Properties predicted by machine learning for materials that may not exist (not calculations).

- orthorhombic BaBF5 (space group Amm2), (131) surface plane, from the bulk band edges: ML-HSE06 hybrid DFT ionization potential 10.55 eV
- stannite CFTS, (101) surface plane, from the bulk band edges: ML-r2SCAN meta-GGA ionization potential 5.43 eV
- Rb2Ca2UO6 (space group R3), (10-11) surface, from the bulk band edges: ML-r2SCAN meta-GGA ionization potential 3.87 eV
- monoclinic OsTaNaCl6O2 (space group C2/m), (001) surface plane, from the bulk band edges: ML-r2SCAN meta-GGA ionization potential 6.32 eV
- SrZnO2 (space group I41/amd), (001) surface, from the bulk band edges: ML-r2SCAN meta-GGA ionization potential 3.86 eV
- monoclinic Co3NiO8 (space group C2/m), (40-1) surface plane, from the bulk band edges: ML-r2SCAN+U ionization potential 7.43 eV
- tetragonal Co2CdF6 (space group P4_2/mnm), (100) surface plane, from the bulk band edges: ML-r2SCAN+U ionization potential 7.71 eV
- cubic cesium hexachloropalladate(IV) (Cs2PdCl6) (space group Fm-3m), (110) surface plane, from the bulk band edges: ML-r2SCAN+rVV10 ionization potential 7.51 eV
- MnIrTaO5 (space group C2/c), (001) surface, from the bulk band edges: ML-HSE06 hybrid DFT ionization potential 5.95 eV
- rhombohedral HgRb4As2 (space group R-3m), (10-17) surface plane, from the bulk band edges: ML-HSE06 hybrid DFT ionization potential 2.67 eV
- orthorhombic BaSb8O14 (space group Pbam), (100) surface plane, from the bulk band edges: ML-HSE06 hybrid DFT ionization potential 6.21 eV
- rhombohedral MnTi4Nb6O24 (space group R-3), (0001) surface plane, from the bulk band edges: ML-r2SCAN+U ionization potential 7.64 eV